# Values estimated by a neural network for possibly hypothetical materials

## La3Zr2TlAg3Se6S3 (P-1)
ML-r2SCAN results
modulus of elasticity in shear: 21.6 GPa

## NaHf4Nb6Sn4C8 (P2/m)
ML-r2SCAN results
modulus of elasticity in shear: 68 GPa

## LaSc4Al5 (P4/mmm)
ML-r2SCAN results
modulus of elasticity in shear: 39.2 GPa

## Sb2Te6IrW3 (Immm)
ML-r²SCAN+rVV10 results
modulus of elasticity in shear: 64 GPa

## Ni3CuCd4Zn4 (Amm2)
ML-r²SCAN+rVV10 results
modulus of elasticity in shear: 42.1 GPa

## Bi4Ru2N3O9 (P4/nmm)
ML-r2SCAN results
modulus of elasticity in shear: 38.7 GPa

## Na3YN16 (I422)
ML-r²SCAN+rVV10 results
modulus of elasticity in shear: 18.6 GPa

## SrPtAs2O5 (Cmc21)
ML-r2SCAN results
modulus of elasticity in shear: 21.8 GPa